At the ML-DFT-r2SCAN level, a dilute Bi solute in Ir (Fm-3m) shows an impurity solution energy relative to its pure element of 2.98 eV. At the ML-DFT-r2SCAN level, a dilute solid solution of germanium in Zr (P6/mmm, No. 191) shows an impurity solution energy relative to its pure element of -1.08 eV. According to ML-DFT-r2SCAN, a dilute solid solution of aluminum in Co (Pm-3n, No. 223) has an impurity solution energy relative to its pure element of -0.91 eV. At the ML-r2SCAN+rVV10 level, a dilute Si solute in Sb (R-3m) shows an impurity solution energy relative to its pure element of 0.69 eV.